Surrogate-model predictions

Formula, Space group, System, Method, Migration barrier [eV]
zincblende AlAs, F4̄3m, "migration of the Re interstitial, +1 charge state", surrogate DFT (r2SCAN), 1.44
zircon-type ZrSiO₄, I4₁/amd, "migration of the N interstitial, -1 charge state", estimated hybrid DFT (HSE06), 1.34
zincblende GaP, F4̄3m, "migration of the vanadium interstitial, +3 charge state", estimated DFT (r2SCAN), 1.48
wurtzite GaN, P6₃mc, "migration of the Cl interstitial, +3 charge state", ML-estimated DFT (r2SCAN), 1.5
ZnTe, F-43m, "Ru migration by the interstitial mechanism, zinc-blende, charge 0", estimated DFT (r2SCAN), 0.88
zircon-type HfSiO₄, I4₁/amd, "migration of the P_O–v_O pair, +3 charge state", ML-DFT (r2SCAN), 2.5
ZnSe, F-43m, "Pt migration by the interstitial mechanism, zinc-blende, charge 0", estimated DFT (r2SCAN), 0.71
GaAs, F-43m, "P migration by the vacancy mechanism, zinc-blende, on Ga's site, paired with a vacancy of Ga, charge -1", ML-estimated DFT (r2SCAN), 2.76
cuprite Cu₂O, Pn3̄m, "migration of the N interstitial, -1 charge state", estimated hybrid DFT (HSE06), 1.15
4H-SiC, P6₃mc, "migration of the Fe interstitial, +3 charge state", ML-DFT (r2SCAN), 2.79
α-quartz SiO₂, P3₂21, "migration of the Br interstitial, +1 charge state", ML-estimated DFT (r2SCAN), 0.54
diamond-cubic Ge, Fd3̄m, "migration of the Cr interstitial, neutral", estimated DFT (r2SCAN), 0.57